Machine-learning estimates, not calculations

When C on Al's site next to interstitial C in α-Al2O3 [R-3c] is calculated with ML-estimated HSE06, the association energy (positive means attraction) for (C$_\text{Al}$–C$_\text{i}$)$^{×}$ from C$_\text{Al}^{×}$ + C$_\text{i}^{×}$ is 4.63 eV. We ran ML-estimated HSE06 on a nearest-neighbor Li$_\text{Zr}$–V$_\text{Hf}$ pair in ordered Hf$_{0.5}$Zr$_{0.5}$O$_{2}$ [Pc] (ordered alloy structure) (remark: shallow levels aren't counted) and found that its charge-state transition level (-/0) referenced to the VBM is 1.1 eV. When interstitial platinum (Pt$_\text{i}$) diffusion in cuprite Cu$_{2}$O [Pn-3m] (net charge 0) is calculated with ML-estimated r²SCAN, the migration barrier is 0.77 eV. We ran ML-estimated HSE06 on a nearest-neighbor Be$_\text{Al}$–Sn$_\text{Al}$ pair in AlN and found that its association energy (positive means attraction) for (Be$_\text{Al}$–Sn$_\text{Al}$)′′ from Be$_\text{Al}$′ + Sn$_\text{Al}$′ is -0.17 eV. When a nearest-neighbor P$_\text{O}$–Cu$_\text{i}$ pair in ZnO is calculated with ML-HSE06, the association energy (positive means attraction) for (P$_\text{O}$–Cu$_\text{i}$)$^{••}$ from P$_\text{O}^{•}$ + Cu$_\text{i}^{•}$ is 0.4 eV. When interstitial gold (Au$_\text{i}$) diffusion in zinc-blende BN [F-43m] (net charge 0) is calculated with ML-HSE06, the migration barrier is 1.15 eV. We ran surrogate HSE06 on interstitial silicon (Si$_\text{i}$) diffusion in rhombohedral LiTaO$_{3}$ [R3c] (net charge +4) and found that its migration barrier is 2.15 eV. When a nearest-neighbor Se$_\text{O}$–V$_\text{O}$ pair in MgO is calculated with estimated HSE06 (remark: shallow levels aren't counted), the charge-state transition level (+/2+) under the CBM is 3.69 eV.